Estimated by a model fitted to DFT

face-centered cubic Au(111) covered by rutile-type IrO<sub>2</sub>(100) was studied in estimated r²SCAN+rVV10, where its work of separation equals 1.4 J/m².
Within estimated r²SCAN+rVV10, P63/mmc Nb2AlC(0001) on Pnma PdGe(101) is found to have a work of separation of 3.9 J/m².